# Estimates from a network trained on simulations for materials that may not exist

Compound, Space group, Method, 44 component of the elastic stiffness tensor in Voigt notation [GPa]
AlPtSc, "P6̄2m, hexagonal", ML-r²SCAN, 61.6
Ag₂GaMnTe₄, "I4̄, tetragonal", ML-r2SCAN+rVV10, 12.2
neodymium oxybromide, "P4/nmm, tetragonal", ML-r²SCAN, 22.9
Al₈Mn₂RhV₆Y₂, "P4/mmm, tetragonal", ML-r²SCAN, 86.0
B₁₀Mn₃Nb₂, "Pm, monoclinic", ML-r²SCAN, 219.6
GeRu₂Y₂, "C2/c, monoclinic", ML-r²SCAN, 37.2
H₂₀O₆Si₁₄, "P1̄, triclinic", ML-r2SCAN+rVV10, 6.8
AlB₃O₁₂Y₄, "P2₁3, cubic", ML-r²SCAN, 61.7
La3Zn2Sn2, Immm, ML-r²SCAN, 31.5
Rh2AgGe, Pmmm, ML-r²SCAN, 68.2
CH6BaN2O10Re2, P-1, ML-r2SCAN+rVV10, 10.9
C₁₂H₁₀Hg, "P2₁/c, monoclinic", ML-r2SCAN+rVV10, 5.4
AlAuIn₄, "P4/mmm, tetragonal", ML-r²SCAN, 17.9
AsNbO₆Rh, "P3̄1c, trigonal", ML-r2SCAN+U, 96.3
Br₆Ca₅O₄Si, "C2/c, monoclinic", ML-r2SCAN+rVV10, 18.0
V3Mo2Ni, P4/mmm, ML-r²SCAN, 51.6
BiMg₃, "Pm3̄m, cubic", ML-r²SCAN, 14.6
Co₄Ge₆In, "I4̄2m, tetragonal", ML-r²SCAN, 68.3
Ca2InZn, P21/m, ML-r²SCAN, 30.9
Ga₂Sm₃Sn₃, "Cmcm, orthorhombic", ML-r²SCAN, 40.7
Hf2Zr6In2Bi2C3, P-62m, ML-r²SCAN, 53.8
Ba3Ca(C2O4)4, P1, ML-r²SCAN, 12.7
SSeTi, "R3m, rhombohedral", ML-r2SCAN+rVV10, 5.0
Cu₁₇S₁₈, "R3̄m, rhombohedral", ML-r²SCAN, 15.1